Estimated by a model fitted to DFT

{"compound": "Im3̄m K(110)/Fm3̄m MgS(100) interface", "method": "ML-estimated r²SCAN+rVV10", "remark": "this method failed a lab check: work of separation", "interface separation energy [J m⁻²]": 0.4}
{"compound": "Pnnm PtGe₂(110)/Fm3̄m Rh(100) interface", "method": "ML-estimated r²SCAN+rVV10", "interface separation energy [J m⁻²]": 3.9}
{"compound": "P6̄m2 TaN(101̄1)/P4/mbm YB₄(100) interface", "method": "ML-estimated r²SCAN+rVV10", "interface separation energy [J m⁻²]": 3.8}
{"compound": "P6/mmm NdGa₂(0001)/Fm3̄m Pd(110) interface", "method": "ML-estimated r²SCAN+rVV10", "interface separation energy [J m⁻²]": 4.3}
{"compound": "P6₃/mmc Ti(101̄0)/Fm3̄m ScS(100) interface", "method": "ML-estimated r²SCAN+rVV10", "interface separation energy [J m⁻²]": 2.2}
{"compound": "Fm3̄m ThSe(100)/Imma SiB₃(010) interface", "method": "ML-estimated r²SCAN+rVV10", "remark": "this method failed a lab check: work of separation", "interface separation energy [J m⁻²]": 2}
{"compound": "Ir(111) on top of HfC(001)", "method": "ML-estimated r²SCAN+rVV10", "remark": "this method has passed no lab check, and failed one on pairs that react", "work of interfacial separation per unit area [J m⁻²]": 3.7}
{"compound": "I4/m Nb₄N₅(001)/Fm3̄m CaTe(100) interface", "method": "ML-estimated r²SCAN+rVV10", "remark": "this method failed a lab check: work of separation", "interface separation energy [J m⁻²]": 0.7}
{"compound": "I-4 Ni3P(100) on Im-3m Mo(100)", "method": "ML-estimated r²SCAN+rVV10", "interface separation energy [J m⁻²]": 5.1}
{"compound": "Fm3̄m DyH₂(111)/Fm3̄m Ar(111) interface", "method": "ML-estimated r²SCAN+rVV10", "remark": "this method failed a lab check: work of separation", "interface separation energy [J m⁻²]": 0.2}
{"compound": "Fm-3m Fe3Al(110) on Fm-3m RbF(100)", "method": "ML-estimated r²SCAN+rVV10", "remark": "this method failed a lab check: work of separation", "interface separation energy [J m⁻²]": 0.5}
{"compound": "Na(110) on top of NiSi₂(110)", "method": "ML-estimated r²SCAN+rVV10", "remark": "this method has passed no lab check, and failed one on pairs that react", "work of interfacial separation per unit area [J m⁻²]": 1.4}
{"compound": "Pnma TlF3(010) on P63/mmc BaAgP(10-10)", "method": "ML-estimated r²SCAN+rVV10", "interface separation energy [J m⁻²]": 2}
{"compound": "Pm3̄m PbTiO₃(110)/I4̄2d ZnSiAs₂(110) interface", "method": "ML-estimated r²SCAN+rVV10", "interface separation energy [J m⁻²]": 1.6}
{"compound": "Pnma BaCu2S2(001) on C2/c Y2SiO5(11-1)", "method": "ML-estimated r²SCAN+rVV10", "interface separation energy [J m⁻²]": 1.3}
{"compound": "Fd3̄m YNi₂(110)/Fm3̄m Au(111) interface", "method": "ML-estimated r²SCAN+rVV10", "interface separation energy [J m⁻²]": 3.3}
{"compound": "I4̄2d CuGaSe₂(101)/R3̄m Sr₂NI(0001) interface", "method": "ML-estimated r²SCAN+rVV10", "interface separation energy [J m⁻²]": 0.3}
{"compound": "Co(0001) on top of IrO₂(100)", "method": "ML-estimated r²SCAN+rVV10", "remark": "this method has passed no lab check, and failed one on pairs that react", "work of interfacial separation per unit area [J m⁻²]": 3.2}
{"compound": "P6̄m2 WC(101̄0)/C2/m As₂Te₃(100) interface", "method": "ML-estimated r²SCAN+rVV10", "remark": "this method failed a lab check: work of separation", "interface separation energy [J m⁻²]": 0.7}
{"compound": "Pm-3m HoHg(110) on I41/amd Sn(101)", "method": "ML-estimated r²SCAN+rVV10", "interface separation energy [J m⁻²]": 1.8}
{"compound": "Cmc2₁ BaZnF₄(110)/R3̄ CaPdF₆(011̄2) interface", "method": "ML-estimated r²SCAN+rVV10", "interface separation energy [J m⁻²]": 0.6}
{"compound": "I4/mcm Pt₃Ge(112)/I4/m Zr₅Te₄(100) interface", "method": "ML-estimated r²SCAN+rVV10", "interface separation energy [J m⁻²]": 2}
{"compound": "Fe(110) on top of NiSi₂(110)", "method": "ML-estimated r²SCAN+rVV10", "remark": "this method has passed no lab check, and failed one on pairs that react", "work of interfacial separation per unit area [J m⁻²]": 3.7}
{"compound": "R-3 Mo3Te4(01-12) on I4/mcm Ta5Ge3(110)", "method": "ML-estimated r²SCAN+rVV10", "interface separation energy [J m⁻²]": 1.8}